## Rb₂Se₃ (#169)
ML-r2SCAN results
volume: 35.6 Å³/atom